Estimated by a model fitted to DFT

[estimated r2SCAN+rVV10] Pm-3m TiRu(110) on Cmc21 MoP2(111): work of separation = 3.93 J/m²
[estimated r2SCAN+rVV10] tetragonal Si3Ge(110) [diamond structure (100)] deposited on orthorhombic CaTiO3(010): work of separation = 1.72 J/m²
[estimated r2SCAN+rVV10] I4/mmm In(101) on Pnnm RuP2(001) (remark: this method failed a lab check: work of separation): work of separation = 1.98 J/m²
[estimated r2SCAN+rVV10] tetragonal Zr2Si(101) deposited on cubic TiN(100): work of separation = 1.8 J/m²
[estimated r2SCAN+rVV10] cubic AcH2(111) deposited on cubic LuMg(100): work of separation = 1.7 J/m²
[estimated r2SCAN+rVV10] P-3m1 MgBr2(0001) on C2/c LaNbO4(22-1): work of separation = 0.5 J/m²
[estimated r2SCAN+rVV10] kesterite Cu2ZnSnS4(100) deposited on cubic GaP(100): work of separation = 2.28 J/m²
[estimated r2SCAN+rVV10] P63/mcm Ta5N6(0001) on R-3m NaRhO2(0001) (remark: this method failed a lab check: work of separation): work of separation = 0.71 J/m²
[estimated r2SCAN+rVV10] tetragonal Ba2CaWO6(110) deposited on orthorhombic CaNb2O4(100): work of separation = 1.55 J/m²
[estimated r2SCAN+rVV10] cubic Ca(111) deposited on MAX-phase Zr2InN(0001): work of separation = 2.01 J/m²
[estimated r2SCAN+rVV10] tetragonal Ta2B(101) deposited on L12 ScRh3(100): work of separation = 5.56 J/m²
[estimated r2SCAN+rVV10] P-3m1 Ac2O3(0001) on I-42d SiO2(001): work of separation = 2 J/m²
[estimated r2SCAN+rVV10] trigonal CaO2H2(0001) deposited on antifluorite Li2O(111): work of separation = 0.5 J/m²
[estimated r2SCAN+rVV10] face-centered cubic Ni(111) deposited on cubic SrHg(100): work of separation = 2.49 J/m²
[estimated r2SCAN+rVV10] tetragonal SnF4(001) deposited on SnSe(010) (Cmcm): work of separation = 0.3 J/m²
[estimated r2SCAN+rVV10] orthorhombic AgCu2PS4(010) deposited on wurtzite-stannite Cu2ZnSiS4(010): work of separation = 0.78 J/m²
[estimated r2SCAN+rVV10] cubic LaSn3(100) deposited on cubic LiI(100) (remark: this method failed a lab check: work of separation): work of separation = 0.45 J/m²
[estimated r2SCAN+rVV10] cubic HfN(100) deposited on cubic HoTe(100): work of separation = 1.27 J/m²
[estimated r2SCAN+rVV10] P21/c LaVO4(010) on R-3m YOF(0001): work of separation = 0.58 J/m²
[estimated r2SCAN+rVV10] P4/mbm Hf3Ge2(110) on Fm-3m PbS(110) (remark: this method failed a lab check: work of separation): work of separation = 2.11 J/m²
[estimated r2SCAN+rVV10] cubic ScPd3(100) deposited on monoclinic SrAl4O7(110) (remark: this method failed a lab check: work of separation): work of separation = 1.92 J/m²
[estimated r2SCAN+rVV10] Ni(001)/NiSi2(111) (fluorite structure) interface (remark: this method has passed no lab check, and failed one on pairs that react): work of separation = 4.11 J/m²
[estimated r2SCAN+rVV10] tetragonal CsAgO(110) deposited on orthorhombic Ba3P4(010): work of separation = 0.82 J/m²
[estimated r2SCAN+rVV10] CsCl-type LiTl(100) deposited on cubic CsPbF3(100) (remark: this method failed a lab check: work of separation): work of separation = 0.97 J/m²